Estimates for ideal, clean interfaces

Q: What does ML-predicted r2SCAN+rVV10 give for an Yb(110) (Fm-3m)/Sr2GeSe4(010) (Ama2) junction (remark: this method failed a lab check: work of separation)?
A: The work of separation is 2.06 J/m2.

Q: What does ML-predicted r2SCAN+rVV10 give for a PtIn2(111) (Fm-3m)/ZrSe2(0001) (P-3m1) junction (remark: this method failed a lab check: work of separation)?
A: The work of separation is 0.59 J/m2.